ML-r2SCAN, quasi-harmonic to first order predicts that Na2PtCuAl4Ge2 [I4/mmm] has a mean linear thermal expansion coefficient at 300 K from r2SCAN of 18 ppm/K. ML-r2SCAN, quasi-harmonic to first order predicts that Hf15WO9N16 [R3] has a mean linear thermal expansion coefficient at 300 K from r2SCAN of 6 ppm/K. ML-r²SCAN predicts that GaMo₂ [P3̄m1, trigonal] has a direction-averaged coefficient of linear thermal expansion (CLTE) at 300 K of 8 ppm/K. ML-r²SCAN gives Mn₂Co₄Si₃MoRh₂ [P4mm, tetragonal] a direction-averaged coefficient of linear thermal expansion (CLTE) at 300 K of 9 ppm/K. ML-r2SCAN, quasi-harmonic to first order gives PbPt₂O₆ [P2₁, monoclinic] a mean linear thermal expansion coefficient at 300 K from r2SCAN of 5 ppm/K. ML-r²SCAN gives MnCaO₂ [R3̄m, rhombohedral] a direction-averaged coefficient of linear thermal expansion (CLTE) at 300 K of 13 ppm/K. ML-r2SCAN+rVV10 gives zirconium silicon sulfide [P4/nmm, tetragonal] a direction-averaged coefficient of linear thermal expansion (CLTE) at 300 K of 9 ppm/K. ML-r2SCAN, quasi-harmonic to first order gives MnSiO₄ [P2/c, monoclinic] a mean linear thermal expansion coefficient at 300 K from r2SCAN of 5 ppm/K.